I4122 CdAs2(100) on P-3m1 MgI2(0001) by ML-r²SCAN+rVV10 with HSE06 band edges => VBM of the film relative to the substrate 2.45 eV
orthorhombic GdGaO₃(110) grown on cubic Mg₂Sn(111) by ML-r²SCAN+rVV10 with HSE06 band edges (remark: 4f levels left out) => VBM of the film relative to the substrate -4.50 eV
monoclinic As₂Te₃(001) grown on orthorhombic PbZrO₃(001) by ML-r²SCAN+rVV10 with HSE06 band edges => VBM of the film relative to the substrate 1.49 eV
tetragonal Na₃PaF₈(001) grown on trigonal SnS₂(0001) by ML-r²SCAN+rVV10 with HSE06 band edges => VBM of the film relative to the substrate -0.74 eV
tetragonal Ca₄As₂O(001) grown on tetragonal SrAu₂O₄(110) by ML-r²SCAN+rVV10 with HSE06 band edges => VBM of the film relative to the substrate 1.77 eV
orthorhombic BiInO₃(110) grown on tetragonal PbTiO₃(100) by ML-r²SCAN+rVV10 with HSE06 band edges => VBM of the film relative to the substrate -0.39 eV
C2/c SrSiO3(11-1) on Fm-3m PbSe(110) by ML-r²SCAN+rVV10 with HSE06 band edges => VBM of the film relative to the substrate -3.65 eV
P63/mmc BN(0001) on Fm-3m K2S(110) by ML-r²SCAN+rVV10 with HSE06 band edges => VBM of the film relative to the substrate -1.80 eV
cubic Ge(110) grown on monoclinic As₂Se₃(010) by ML-r²SCAN+rVV10 with HSE06 band edges => VBM of the film relative to the substrate 1.12 eV
orthorhombic P₂O₅(100) grown on cubic SrTe(100) by ML-r²SCAN+rVV10 with HSE06 band edges => VBM of the film relative to the substrate -6.67 eV
P2/c Lu2WO6(001) on Fm-3m Ba2MgWO6(100) by ML-r²SCAN+rVV10 with HSE06 band edges => VBM of the film relative to the substrate -0.35 eV
I4/mcm TlSe(100) on I-42d CuGaS2(110) by ML-r²SCAN+rVV10 with HSE06 band edges => VBM of the film relative to the substrate 0.18 eV